B₂CaO₁₆S₄ (10-2) in P2₁/c, from the bulk band edges | ML-r2SCAN+U | valence band maximum below the vacuum level: 9.42 eV
magnesium zinc zirconium oxide MgZnZrO₄ in Imma, (101) surface, from the bulk band edges | ML-r2SCAN+U | valence band maximum below the vacuum level: 5.04 eV
InAlF6 in R-3, (01-12) surface, from the bulk band edges | ML-DFT-HSE06 | valence band maximum below the vacuum level: 12.06 eV
Ag₃Ge₅NaO₁₄Sn (100) in P-1, from the bulk band edges | ML-DFT-r2SCAN | valence band maximum below the vacuum level: 6.21 eV
Br₂Ge₈H₁₄O₉Sr (100) in C2/c, from the bulk band edges | ML-DFT-HSE06 | valence band maximum below the vacuum level: 6.52 eV
magnesium mercury telluride Mg₂HgTe₃ in Cc, (010) surface, from the bulk band edges | ML-r2SCAN+rVV10 | valence band maximum below the vacuum level: 5.85 eV
copper scandium selenide CuSc₅Se₈ in F-43m, (100) surface, from the bulk band edges | ML-DFT-HSE06 | valence band maximum below the vacuum level: 5.88 eV
AsGa₇O₂₈Si₈ (100) in P1, from the bulk band edges | ML-DFT-HSE06 | valence band maximum below the vacuum level: 8.56 eV